Surrogate-model predictions

crystal & functional & remark & work of separation [J/m²] \\
\hline
Fm-3m Co2MnGe(100) on P63/mmc MnAs(10-10) & surrogate r2SCAN+rVV10 & - & 2.78 \\
Pm-3n Mo3Si(111) on P63/mmc BN(0001) & surrogate r2SCAN+rVV10 & this method failed a lab check: work of separation & 0.87 \\
MgCu$_{2}$ (111) with a Ta$_{2}$GaC (0001) overlayer & surrogate r2SCAN+rVV10 & - & 4.1 \\
CaAg (001) with a Fe$_{3}$Al (111) overlayer & surrogate r2SCAN+rVV10 & - & 2.27 \\
BaPd (010) with a Zr$_{2}$Ni (211) overlayer & surrogate r2SCAN+rVV10 & - & 1.76 \\
tetragonal MoO$_{2}$ (100) with a Zn (10$\bar{1}$0) overlayer & surrogate r2SCAN+rVV10 & - & 1.09 \\
Pm-3m CoAl(100) on P4/mmm TiAl(110) & surrogate r2SCAN+rVV10 & - & 6.61 \\
Cr$_{2}$AlC (0001) with a Hf$_{3}$Si$_{2}$ (110) overlayer & surrogate r2SCAN+rVV10 & - & 5 \\